Machine-learning estimates, not calculations

Crystal  Space group  Case  Theory  Remark  Result
HfO2 (hafnia)  Pca21  pair made of hafnium-site lutetium and hafnium-site yttrium  ML-HSE06  -  binding energy (E_F at the CBM, isolated defects minus complex) -0.16 eV
zinc blende gallium arsenide  -  pair made of gallium-site potassium and gallium-site magnesium  surrogate HSE06  shallow levels aren't counted  double acceptor level (-1/-2) below E_c 0.63 eV
sapphire (aluminum oxide)  -  pair made of oxygen-site arsenic and the oxygen vacancy  ML-predicted HSE06  -  binding energy ((As_O-V_O)⁻¹ formed from As_O⁻¹ + V_O⁰, isolated defects minus complex) 0.94 eV
GaSb (gallium antimonide)  F-43m  diffusion of interstitial cobalt, zinc-blende, charge state +1  estimated r2SCAN  -  migration barrier 0.41 eV
2H-tungsten disulfide  -  pair made of tungsten-site indium and tungsten-site niobium  ML-HSE06  -  binding energy ((In_W-Nb_W)⁻² formed from In_W⁻¹ + Nb_W⁻¹, isolated defects minus complex) -0.59 eV
2H-molybdenum disulphide  P63/mmc  pair made of molybdenum-site boron and molybdenum-site tin  ML-estimated HSE06  -  binding energy ((B_Mo-Sn_Mo)⁻³ formed from B_Mo⁻¹ + Sn_Mo⁻², isolated defects minus complex) -0.15 eV
monoclinic ZrO2  P21/c  B on Zr's site next to a vacancy of Zr  surrogate HSE06  -  binding energy ((B_Zr-V_Zr)⁻³ formed from B_Zr⁻¹ + V_Zr⁻², isolated defects minus complex) 0.94 eV
A-type lanthana  -  pair made of lanthanum-site silicon and the carbon interstitial  estimated HSE06  -  binding energy ((Si_La-C_i)⁺³ formed from Si_La⁺¹ + C_i⁺², isolated defects minus complex) 1.75 eV
4H-silicon carbide  P63mc  pair made of carbon-site sulfur and the potassium interstitial  ML-HSE06  -  binding energy ((S_C-K_i)⁺² formed from S_C⁺¹ + K_i⁺¹, isolated defects minus complex) -0.3 eV
sinoite (disilicon dinitride oxide)  -  pair made of oxygen-site chlorine and silicon-site lutetium  estimated HSE06  -  binding energy (neutral pair from neutral constituents, isolated defects minus complex) 5.26 eV
C  Fd-3m  P on C's site next to interstitial K  ML-estimated HSE06  -  binding energy (E_F at midgap, isolated defects minus complex) -1.4 eV
zinc blende boron nitride  -  pair made of boron-site arsenic and the vanadium interstitial  surrogate HSE06  -  binding energy (neutral pair from neutral constituents, isolated defects minus complex) 2.51 eV
zinc-blende SiGe  F-43m  Au on Ge's site next to interstitial Mn, an ordered alloy  estimated HSE06  -  binding energy (neutral pair from neutral constituents, isolated defects minus complex) 1.86 eV
alpha-quartz silica  -  pair made of the copper interstitial and the fluorine interstitial  ML-estimated HSE06  -  binding energy ((Cu_i-F_i)⁺¹ formed from Cu_i⁺¹ + F_i⁰, isolated defects minus complex) 1.93 eV
ZnTe (zinc telluride)  F-43m  diffusion of interstitial germanium, zinc-blende, charge state +2  estimated r2SCAN  -  migration barrier 0.89 eV
wurtzite gallium nitride  P63mc  pair made of nitrogen-site bromine and gallium-site rhenium  ML-estimated HSE06  shallow levels aren't counted  transition level (+5/+4) above E_v 0.11 eV